Estimated by a model fitted to DFT

formula & functional & remark & result \\
\hline
R-3m NaTmS2(10-14) on P4mm BaTiO3(100) & ML-predicted r2SCAN+rVV10 & - & interface separation energy 1.74 J/m^2 \\
Pnma TcP$_{3}$(100)/I4$_{1}$/a CaWO$_{4}$(101) interface & ML-predicted r2SCAN+rVV10 & - & interface separation energy 0.44 J/m^2 \\
Aea2 Si2CN4(100) on P213 RuGe(110) & ML-predicted r2SCAN+rVV10 & - & interface separation energy 1.25 J/m^2 \\
P4/mmm TlAlF$_{4}$(001)/Fm-3m LaN(100) interface & ML-predicted r2SCAN+rVV10 & - & interface separation energy 0.55 J/m^2 \\
Pmmn TaNi$_{3}$(100)/P6$_{3}$/mmc Cr$_{2}$AlC(10-10) interface & ML-predicted r2SCAN+rVV10 & - & interface separation energy 2.78 J/m^2 \\
Fm-3m SrS(100)/Pnma BaCu$_{2}$Se$_{2}$(100) interface & ML-predicted r2SCAN+rVV10 & - & interface separation energy 1.02 J/m^2 \\
Cmcm ScGe(010) on I4/mmm La2BiO2(103) & ML-predicted r2SCAN+rVV10 & - & interface separation energy 1.33 J/m^2 \\
Pm-3m MgPd(110)/I4/mmm TiAl$_{3}$(112) interface & ML-predicted r2SCAN+rVV10 & - & interface separation energy 2.78 J/m^2 \\
Pb(001)/orthorhombic perovskite-structured SrHfO$_{3}$(001) & ML-predicted r2SCAN+rVV10 & this method failed a lab check: a work of adhesion's change between two substrates & work of interfacial separation per unit area 0.55 J/m^2 \\
I-42d CdSnP$_{2}$(101)/P4$_{2}$/mnm CoF$_{2}$(101) interface & ML-predicted r2SCAN+rVV10 & - & interface separation energy 0.62 J/m^2 \\
P6$_{3}$/mmc Be(0001)/R-3m LaCuO$_{2}$(01-12) interface & ML-predicted r2SCAN+rVV10 & this method failed a lab check: work of separation & interface separation energy 1.61 J/m^2 \\
C2/m Ni$_{3}$Sn$_{4}$(100)/R-3m HgIn(01-12) interface & ML-predicted r2SCAN+rVV10 & - & interface separation energy 2.05 J/m^2 \\
Pm-3m VRh3(100) on R-3m RbLaO2(10-14) & ML-predicted r2SCAN+rVV10 & this method failed a lab check: work of separation & interface separation energy 1.59 J/m^2 \\
C2/m BiSe$_{2}$(100)/Fm-3m MgO(100) interface & ML-predicted r2SCAN+rVV10 & - & interface separation energy 0.42 J/m^2 \\
I-42d CaGeN$_{2}$(101)/Fm-3m Be$_{2}$C(111) interface & ML-predicted r2SCAN+rVV10 & - & interface separation energy 1.14 J/m^2 \\
P4mm BaTiO3(210) on P3121 GaPO4(10-10) & ML-predicted r2SCAN+rVV10 & - & interface separation energy 0.86 J/m^2 \\
P6$_{3}$/mcm Hf$_{5}$Ge$_{3}$(10-10)/I4/mcm V$_{5}$Si$_{3}$(110) interface & ML-predicted r2SCAN+rVV10 & - & interface separation energy 4.22 J/m^2 \\
Fm-3m TiC(100)/Pm-3m FeRh(111) interface & ML-predicted r2SCAN+rVV10 & - & interface separation energy 3.42 J/m^2 \\
P6$_{3}$/mmc Ti$_{3}$SiC$_{2}$(10-12)/F-43m GaN(110) interface & ML-predicted r2SCAN+rVV10 & this method failed a lab check: work of separation & interface separation energy 2.61 J/m^2 \\
P4/nmm TaMoN(001) on Fm-3m ScAs(100) & ML-predicted r2SCAN+rVV10 & - & interface separation energy 1.28 J/m^2 \\
Pm-3m PrHg(110) on R-3 BaSnF6(11-20) & ML-predicted r2SCAN+rVV10 & this method failed a lab check: work of separation & interface separation energy 1.54 J/m^2 \\
Pm-3m SrMg(111)/P2$_{1}$/m HfTe$_{3}$(001) interface & ML-predicted r2SCAN+rVV10 & - & interface separation energy 1.35 J/m^2 \\
I4/mcm Mo$_{2}$B(001)/P2$_{1}$/c Pd$_{7}$Se$_{2}$(001) interface & ML-predicted r2SCAN+rVV10 & - & interface separation energy 4.17 J/m^2 \\
P4/mbm Hf$_{3}$Ge$_{2}$(111)/Pm-3n V$_{3}$Si(110) interface & ML-predicted r2SCAN+rVV10 & - & interface separation energy 4.26 J/m^2 \\